Learned estimates of DFT results for possibly hypothetical materials

Formula  Symmetry  System  Theory  Remark  Result
Y dissolved in Rh at 700 K  -  -  ML-r2SCAN meta-GGA  -  free energy of segregation to grain boundaries -1.18 eV
TiMnO₄  #26  -  ML-r2SCAN+U  without LO-TO splitting  top optical phonon 802 cm⁻¹
Al₇Ru₅Sc₆(0001) surface  #193  -  ML-r2SCAN meta-GGA  -  adsorption energy of NH3 by r2SCAN -1.20 eV
PuPbF₆  #166  -  ML-r2SCAN+U  without LO-TO splitting  top optical phonon 503 cm⁻¹
Fe(100) contact to MoSi₂N₄ monolayer  -  -  ML-r2SCAN+rVV10 with HSE06 band edges  this method failed a lab check  electron barrier -0.09 eV
Mg8ZnCd3Te12  Cc  temperature: 300  ML-r2SCAN+rVV10  -  mean lattice thermal conductivity with one isotope of each element at 300 K by the Boltzmann equation in r2SCAN 4.4 W/(m K)
Ge–Te–Se glass (17 at.% Ge, 57 at.% Te and 26 at.% Se)  -  -  ML-r2SCAN+rVV10  a learned potential made the glass  density 5.12 g/cm³
Cu₂In₁₄Zn₁₅Sc₈Ca₇  #43  -  ML-r2SCAN meta-GGA  -  shear modulus 40.1 GPa
interface of AgNbO₃ with CaZrO₃ grown on SrTiO₃(001)  -  -  an ML model of a dielectric-dependent hybrid + SOC  this method failed a lab check  electron barrier from the first layer into the second 2.77 eV
interface of KTaO₃ with YLuO₃ grown on SrTiO₃(001)  -  -  an ML model of a dielectric-dependent hybrid + SOC  this method failed a lab check  hole barrier from the first layer into the second -0.60 eV
Ag₃Pd₁₂Rh  #123  -  ML-r2SCAN meta-GGA  -  estimated band gap 0.00 eV
SiBaOx glass (Si:Ba = 87:13)  -  -  ML-r2SCAN meta-GGA  a learned potential made the glass  static dielectric constant 5.46
BaZnPF  P4/nmm  P vacancy  ML-r2SCAN with HSE06 band edges  further charges may be stable  transition level above valence band (+1/0) 1.24 eV
Ir₅Si₂(112) surface  #12  -  ML-r2SCAN meta-GGA  -  work function 5.16 eV
BAs(110) on top of CdZnTe₂(100) [zincblende (110)]  -  -  ML-r2SCAN+rVV10 with HSE06 band edges  -  valence offset (film less substrate) 0.52 eV
P  #166  dilute Sn dopant  ML-r2SCAN+rVV10  -  heat of solution from its element 0.77 eV